A fitted model's guesses for materials that may not exist (not first-principles results)

compound, space group, method, ρ × λ (best axis) [×10⁻¹⁶ Ω m²]
tetragonal La2Mg3Sn3RuPt, I4mm, ML-DFT (r2SCAN), 19
Cr3Ta8O24, Pmm2, ML-r2SCAN+U, 54
tetragonal TaTe2Cu, P4/mmm, ML-DFT (r2SCAN), 20
trigonal Zr2Pd4In3, P-3m1, ML-DFT (r2SCAN), 19
GaFe3, Imm2, ML-DFT (r2SCAN), 9
Hf3Ta6Ti2GeRu4, C2/m, ML-DFT (r2SCAN), 13
monoclinic K3Pu2CrSe6, C2/m, ML-r2SCAN+rVV10, 204
hexagonal SnNbTe2, P-6m2, ML-DFT (r2SCAN), 19
orthorhombic HfZrAu, Cmcm, ML-DFT (r2SCAN), 17
hexagonal Ho5Si3C, P6_3/mcm, ML-DFT (r2SCAN), 15
YPdPt2, P4/mmm, ML-DFT (r2SCAN), 11
rhombohedral SrSc2Sn15Pd6, R-3, ML-DFT (r2SCAN), 23
MgIn2Sn2, Cmcm, ML-DFT (r2SCAN), 10
tetragonal Ca2YIn8Pb2, I-4m2, ML-DFT (r2SCAN), 18
monoclinic Sn4As3Se, C2/m, ML-r2SCAN+rVV10, 10
rhombohedral Y8Sn3SbTe4, R-3m, ML-r2SCAN+rVV10, 43